Estimates, from a fitted model

# ML-estimated electron effective mass [m₀]; ML-estimated thermal conductivity [W/(m K)]; ML-estimated rigidity [GPa]; ML-estimated static dielectric constant; ML-estimated volume per atom [Å³/atom]
Sr0.9Sn0.1Se: 0.427 1.80 27.8 12 29.9
GaSb₀.₁₅As₀.₈₅: 0.0467 11.7 43.7 14 23.5
Sr0.8La0.2SnO3: 0.361 2.87 85 17 13.36
Sc₂MnGeTe₇: 0.74 1.07 18.2 21 28.7
PbCl₀.₅I₁.₅ (Pnma, orthorhombic): 0.353 0.418 8.0 27 36.0
In₀.₀₆Ga₁.₉₄SSe₂: 0.203 1.56 21.9 10 24.1
Ag₂GeB₂P₄: 0.432 3.56 46.4 15 16.34
Cr₂Se₆ZnZr: 0.84 1.55 28.8 17 21.7
Ba3P2Se8: 0.57 0.88 15.9 12 29.2
KLuI3Br: 1.10 0.62 6.8 6.9 40.2
BaTi₀.₆Sn₀.₄O₃: 1.46 3.87 101 44 13.24
Bi₀.₉Sb₀.₁I: 0.193 0.484 7.5 28 39.3
Pb₀.₆₆Ge₀.₃₄Se: 0.103 0.68 20.1 120 27.2
CeGe₂SeCl₁₅: 7.5 0.73 5.4 4.9 29.7
LiIn₅O₈: 0.250 7.6 57 12 12.54
TlZnInO4: 0.184 6.9 46.0 12 13.26
Zn₀.₉Cd₀.₁Se: 0.139 5.2 26.6 9 23.3
Cr₂CdRu₃Se₁₀: 1.22 2.36 36.5 16 20.0
La₈Si₆GeTe₂₄S₂: 1.12 0.66 16.8 16 31.5
HfF3: 1.26 20.3 32.5 7.0 16.27
Zn3.1Cd0.9Se4: 0.132 3.99 24.6 9 23.9
Cs0.99K0.01HgSb: 0.085 0.89 11.6 14 39.2
Cs₃AsS₃: 1.15 0.57 6.8 7.8 35.8
InAgSnSe₂S: 0.288 0.380 16.5 25 24.5
Pb7Br16: 0.63 0.447 7.2 33 30.5
In₂Cu₃Te₆: 0.231 5.1 14.9 13 28.4
Cd0.3Zn2.7N2: 0.088 5.3 62 17 11.83
Dy₃Ge₂ClO₈: 0.487 2.67 50 11 14.24
YCd₃As₃: 0.172 2.23 30.2 22 24.5
ErBN₂: 0.79 7.1 76 15 11.03
AgGa₅Se₈: 0.159 1.64 21.7 10 24.5
Cd₁.₁₅In₁.₄₅Ga₀.₂₅Sn₀.₁₅O₄: 0.220 4.67 50.1 13 13.06